Surrogate-model predictions

P42/mnm MoO2(100) on Fm-3m NaCl(100) by ML-r2SCAN+rVV10 (remark: this method failed a lab check: work of separation) → work of separation 0.25 J/m2
trigonal Er$_{2}$O$_{2}$Se(0001) grown on orthorhombic InS(010) by ML-r2SCAN+rVV10 → work of separation 0.91 J/m2
tetragonal InGaSb$_{2}$(100) [zincblende (110)] grown on tetragonal LuVO$_{4}$(100) by ML-r2SCAN+rVV10 → work of separation 0.59 J/m2
hexagonal K$_{3}$As(0001) grown on cubic MgO(100) by ML-r2SCAN+rVV10 → work of separation 0.26 J/m2